formula; space group; method; conduction band spin-splitting energy [meV]
YOAt; P4/nmm; ML-r²SCAN+SOC; 0.0
orthorhombic CaBa3Sb2S; Immm; ML-r²SCAN+SOC; 0.0